| Formula | Functional | Remark | n-type Schottky barrier height [eV] |
|---|---|---|---|
| Nb3Sb/Si (001), with Mo segregation | ML-r2SCAN with HSE06 band edges | this method failed a lab check | 0.40 |
| Yb3Si5 on AlN(0001) | ML-r2SCAN with HSE06 band edges | this method failed a lab check | 2.39 |